At the ML-r²SCAN level, BiTiTaO6 in P312 shows a polaron binding energy Ep (holes) of 129 meV.
At the ML-r²SCAN level, Ga4CaAs4Se in R3m shows a polaron binding energy Ep (holes) of 11.4 meV.
According to ML-r2SCAN+rVV10 and r2SCAN, Zn4TeSe3 in R3m has a polaron binding energy Ep (holes) of 22.7 meV.
According to ML-r²SCAN, ThBPO3N2 in P21/c has a polaron binding energy Ep (holes) of 258 meV.
According to ML-r²SCAN, CaTi2SnO6 in Amm2 has a polaron binding energy Ep (holes) of 196 meV.
According to ML-r2SCAN+rVV10 and r2SCAN, the barium lead oxide Ba2Pb3O8 in Pnma has a polaron binding energy Ep (holes) of 211 meV.
According to ML-r²SCAN, In5As3SeS2 in C2/m has a polaron binding energy Ep (holes) of 20.5 meV.
According to ML-r²SCAN, NiI2O6 in Imm2 has a polaron binding energy Ep (holes) of 212 meV.
According to ML-r2SCAN+rVV10 and r2SCAN, PAu3S6 in P-1 has a polaron binding energy Ep (holes) of 14.9 meV.
At the ML-r²SCAN level, AlInCu2Se2S2 in P63mc shows a polaron binding energy Ep (holes) of 23.4 meV.
At the ML-r²SCAN level, BiAs3O6 in Pca21 shows a polaron binding energy Ep (holes) of 214 meV.
According to ML-r²SCAN, the zirconium ruthenium oxide ZrRuO5 in C2/c has a polaron binding energy Ep (holes) of 162 meV.
According to ML-r2SCAN+rVV10 and r2SCAN, the barium scandium sulfide BaSc2S4 in Pnma has a polaron binding energy Ep (holes) of 71 meV.
At the ML-r²SCAN level, the potassium calcium hydride K2CaH4 in I4/mmm shows a polaron binding energy Ep (holes) of 493 meV.
At the ML-r²SCAN level, W2Zr2Ra3Ba13O26 in P21/m shows a polaron binding energy Ep (holes) of 300 meV.
At the ML-r²SCAN level, InScCO in R-3m shows a polaron binding energy Ep (holes) of 68 meV.
At the ML-r²SCAN level, Mg6Te5S in C2/m shows a polaron binding energy Ep (holes) of 51 meV.
At the ML-r²SCAN level, Na3AsO3S in R3c shows a polaron binding energy Ep (holes) of 355 meV.
According to ML-r²SCAN, Ag6Mo2O7BrF3 in P3m1 has a polaron binding energy Ep (holes) of 132 meV.
According to ML-r²SCAN, Zn2SiO4 in Fddd has a polaron binding energy Ep (holes) of 289 meV.
According to ML-r2SCAN+rVV10 and r2SCAN, the thallium palladium bromide Tl2PdBr6 in Fm-3m has a polaron binding energy Ep (holes) of 32 meV.
At the ML-r²SCAN level, AuOBr in R-3 shows a polaron binding energy Ep (holes) of 24.5 meV.
At the ML-r2SCAN+rVV10 and r2SCAN level, TbKGeSe4 in P21 shows a polaron binding energy Ep (holes) of 45 meV.
According to ML-r²SCAN, the strontium tantalum nitride Sr2TaN3 in C2/c has a polaron binding energy Ep (holes) of 165 meV.